Estimates for ideal, clean interfaces

CaZrO₃(001) (Pnma)/BiInO₃(010) (Pna2₁) by surrogate r2SCAN+rVV10 => work of separation 2.71 J m⁻²
P6/mmm TaB2(10-11) on Pnma YCrO3(100) by surrogate r2SCAN+rVV10 (remark: this method failed a lab check: work of separation) => work of separation 1.74 J m⁻²
Ga(111) (Cmce)/Bi₄Se₃(0001) (R-3m) by surrogate r2SCAN+rVV10 => work of separation 0.66 J m⁻²
SiO₂(001) (α-cristobalite type)/Pt(001) interface by surrogate r2SCAN+rVV10 (remark: this method failed a lab check: a work of adhesion's change between two substrates) => work of separation 1.85 J m⁻²
Ta₂Si(211) (I4/mcm)/TiAl₃(001) (I4/mmm) by surrogate r2SCAN+rVV10 => work of separation 3.83 J m⁻²
Cmcm YSi(111) on P-4m2 AlGaAs2(001) [zincblende (100)] by surrogate r2SCAN+rVV10 (remark: this method failed a lab check: work of separation) => work of separation 1.39 J m⁻²
C2/m CuAl(11-2) on F-43m SiC(110) by surrogate r2SCAN+rVV10 (remark: this method failed a lab check: work of separation) => work of separation 2.81 J m⁻²
Cu₂SnTe₃(010) (Imm2)/NdSe(100) (Fm-3m) by surrogate r2SCAN+rVV10 => work of separation 0.93 J m⁻²
ScNi₂(111) (Fd-3m)/TiAl(110) (P4/mmm) by surrogate r2SCAN+rVV10 => work of separation 4.01 J m⁻²
Pt(001) on C(0001) (graphite structure) by surrogate r2SCAN+rVV10 (remark: this method failed its lab check) => work of separation 0.55 J m⁻²
Cu₃NbSe₄(110) (P-43m)/CdTe(110) (F-43m) by surrogate r2SCAN+rVV10 => work of separation 0.5 J m⁻²
Al(111) (Fm-3m)/K₂O(111) (Fm-3m) by surrogate r2SCAN+rVV10 (remark: this method failed a lab check: work of separation) => work of separation 0.39 J m⁻²
CdS(11-20) (P6₃mc)/CdSe(11-20) (P6₃mc) by surrogate r2SCAN+rVV10 => work of separation 0.93 J m⁻²
YZn(111) (Pm-3m)/GaPO₄(0001) (P3₁21) by surrogate r2SCAN+rVV10 (remark: this method failed a lab check: work of separation) => work of separation 3.61 J m⁻²
calcium hexaboride-structured LaB₆(111)/CuPd(110) interface by surrogate r2SCAN+rVV10 (remark: this method has passed no lab check, and failed one on pairs that react) => work of separation 2.36 J m⁻²
CuAlTe₂(001) (I-42d)/BaBiO₃(010) (C2/m) by surrogate r2SCAN+rVV10 => work of separation 0.89 J m⁻²
P4/mbm KAlF4(001) on Fm-3m NaF(100) by surrogate r2SCAN+rVV10 => work of separation 0.21 J m⁻²
TaB(111) (Cmcm)/MnF₂(101) (P4₂/mnm) by surrogate r2SCAN+rVV10 (remark: this method failed a lab check: work of separation) => work of separation 1.77 J m⁻²
N-ended antiperovskite-structured Ti₃AlN(111)/CuPd(110) interface by surrogate r2SCAN+rVV10 (remark: this method has passed no lab check, and failed one on pairs that react) => work of separation 3.13 J m⁻²
YB₂(10-11) (P6/mmm)/TiSe(10-10) (P6₃/mmc) by surrogate r2SCAN+rVV10 => work of separation 1.69 J m⁻²
Pt(111) on Ti-ended CaTiO3(010) (orthorhombic perovskite structure) by surrogate r2SCAN+rVV10 (remark: this method failed a lab check: a work of adhesion's change between two substrates) => work of separation 1.4 J m⁻²
rock salt-structured TaC(001)/Al₃Sc(111) interface by surrogate r2SCAN+rVV10 (remark: this method has passed no lab check, and failed one on pairs that react) => work of separation 1.94 J m⁻²
Ge₂As₂Te₅(0001) (P-3m1)/ZrO₂(110) (Fm-3m) by surrogate r2SCAN+rVV10 => work of separation 0.5 J m⁻²
Pt3Sn(111) on ZrO2(210) (polar orthorhombic hafnia structure) by surrogate r2SCAN+rVV10 (remark: this method failed a lab check: a work of adhesion's change between two substrates) => work of separation 1.21 J m⁻²